Surrogate-model predictions

| Formula | Functional | Remark | Work of separation [J/m²] |
|---|---|---|---|
| P4₂/mnm IrO₂(110)/P6/mmm HfB₂(0001) interface | surrogate r²SCAN+rVV10 | - | 5.75 |
| R3̄m ScAlCO(011̄2)/Pmc2₁ AlGaN₂(010) [wurtzite (10-10)] interface | surrogate r²SCAN+rVV10 | - | 1.61 |
| Fm-3m LaS(100) on Pm-3m SrMg(100) | surrogate r²SCAN+rVV10 | - | 1.17 |
| Pnnm CuSe₂(101)/Cmce P(010) interface | surrogate r²SCAN+rVV10 | this method failed a lab check: work of separation | 0.3 |
| P6/mmm LaGa₂(101̄1)/Fm3̄m VN(100) interface | surrogate r²SCAN+rVV10 | - | 1.63 |
| I4/mmm Na2HgO2(001) on I41/a CaWO4(001) | surrogate r²SCAN+rVV10 | - | 0.36 |
| R3̄m NaHoS₂(0001)/I4₁/a SrMoO₄(101) interface | surrogate r²SCAN+rVV10 | - | 0.83 |
| Pm-3m LaCd(110) on Fm-3m Ac(100) | surrogate r²SCAN+rVV10 | - | 1.46 |
| Pnma TcP₃(100)/P6₃/mmc GaS(0001) interface | surrogate r²SCAN+rVV10 | - | 0.25 |
| P4̄2₁c Pd₄S(001)/P3̄m1 MgCl₂(0001) interface | surrogate r²SCAN+rVV10 | this method failed a lab check: work of separation | 0.43 |
| I4/mcm Ni₂B(101)/Pnnm NiSb₂(010) interface | surrogate r²SCAN+rVV10 | - | 2.47 |
| I-43d Y2C3(110) on Pm-3m YB6(110) | surrogate r²SCAN+rVV10 | - | 2.86 |
| Pnma IrSi(010)/P4₂/mnm RuO₂(110) interface | surrogate r²SCAN+rVV10 | - | 3.14 |
| Pm3̄m YPt₃(100)/I4/m Ti₅Te₄(100) interface | surrogate r²SCAN+rVV10 | - | 2.18 |
| I4̄2d CdSnAs₂(110)/Aea2 Si₂CN₄(100) interface | surrogate r²SCAN+rVV10 | - | 0.81 |
| Fd3̄m Bi₂Ir₂O₇(110)/I4/mmm TiAl₃(101) interface | surrogate r²SCAN+rVV10 | - | 4.57 |
| P6₃/mmc C(0001)/P6̄m2 GaSe(0001) interface | surrogate r²SCAN+rVV10 | this method failed a lab check: work of separation | 0.29 |
| Pm3̄m TiTc(100)/P6₃/mmc Mo₂GaC(0001) interface | surrogate r²SCAN+rVV10 | - | 5.67 |
| R3̄c AlF₃(011̄2)/I4̄2d SiO₂(001) interface | surrogate r²SCAN+rVV10 | - | 2.73 |
| P6₃/mmc Hf₂S(101̄2)/Pnma Ir₂Si(001) interface | surrogate r²SCAN+rVV10 | - | 5 |
| Cmcm YGe(010) on I41/amd Sn(100) | surrogate r²SCAN+rVV10 | - | 1.58 |
| P6/mmm YGa2(11-20) on P63/mmc MoS2(0001) | surrogate r²SCAN+rVV10 | this method failed a lab check: work of separation | 0.54 |
| F4̄3m GaAs(110)/F4̄3m HoNiSb(110) interface | surrogate r²SCAN+rVV10 | - | 1.33 |
| R3̄c NaNO₃(101̄1)/P6₃mc GaN(112̄0) interface | surrogate r²SCAN+rVV10 | - | 0.57 |
| P2₁3 CoSi(100)/P3₁21 Te(101̄0) interface | surrogate r²SCAN+rVV10 | this method failed a lab check: work of separation | 1.32 |
| P6₃/mcm Zr₅Ge₃(0001)/Fm3̄m YSe(100) interface | surrogate r²SCAN+rVV10 | - | 1.71 |
| Pbam Ca2SnO4(111) on I4/mcm TlInSe2(211) | surrogate r²SCAN+rVV10 | - | 0.89 |
| P63/mmc PtSn(10-11) on Pm-3m NbO(100) | surrogate r²SCAN+rVV10 | - | 3.38 |
| Fm3̄m YB₁₂(111)/I4/mcm CoSn₂(110) interface | surrogate r²SCAN+rVV10 | - | 2.77 |
| R-3 MgPdF6(01-12) on R-3c IrF3(01-12) | surrogate r²SCAN+rVV10 | - | 1.94 |
| P6₃/mmc MoTe₂(0001)/R3̄m NaScO₂(101̄4) interface | surrogate r²SCAN+rVV10 | - | 0.36 |
| P4/mbm V₃B₂(110)/P2/c ScNbO₄(110) interface | surrogate r²SCAN+rVV10 | this method failed a lab check: work of separation | 2.73 |